Estimated by a model fitted to DFT

Within surrogate r2SCAN+rVV10, P4/mmm BaNb7O9(001) grown on P-43m Cu3TaTe4(100) (remark: this method failed a lab check: work of separation) is found to have a work of separation of 1.02 J m-2.
Within surrogate r2SCAN+rVV10, P63/mcm Sc5Ge3(10-11) grown on Fddd TiGe2(111) is found to have a work of separation of 2.29 J m-2.
Within surrogate r2SCAN+rVV10, P-3m1 SiTe2(0001) grown on P4/nmm CuMnAs(001) is found to have a work of separation of 1.64 J m-2.
Within surrogate r2SCAN+rVV10, I4/mmm In(110) on Pm-3m TmIn3(111) is found to have a work of separation of 1.27 J m-2.
Within surrogate r2SCAN+rVV10, Pm-3m TiTc(111) grown on P4/mmm NbRu(101) is found to have a work of separation of 4.68 J m-2.
Within surrogate r2SCAN+rVV10, Pm-3m PrHg(111) grown on Fd-3m ZrMo2(111) is found to have a work of separation of 3.61 J m-2.
Within surrogate r2SCAN+rVV10, R-3m HgIn(01-12) grown on Pm-3m HoTl(110) is found to have a work of separation of 1.59 J m-2.
Pm-3m TiTc(110) grown on I-42d CdSnAs2(110) was studied in surrogate r2SCAN+rVV10 (remark: this method failed a lab check: work of separation), where its work of separation equals 2.77 J m-2.
Imm2 Cu2GeTe3(010) grown on Fm-3m BaF2(111) was studied in surrogate r2SCAN+rVV10 (remark: this method failed a lab check: work of separation), where its work of separation equals 0.25 J m-2.
Fm-3m Ca(110) grown on P63mc AlN(11-20) was studied in surrogate r2SCAN+rVV10 (remark: this method failed a lab check: work of separation), where its work of separation equals 1.5 J m-2.
P4/mbm V3B2(110) grown on R-3m Al4C3(0001) was studied in surrogate r2SCAN+rVV10 (remark: this method failed a lab check: work of separation), where its work of separation equals 2.76 J m-2.
Within surrogate r2SCAN+rVV10, P4/mbm Hf3Ge2(100) grown on Fm-3m NiSi2(110) is found to have a work of separation of 2.9 J m-2.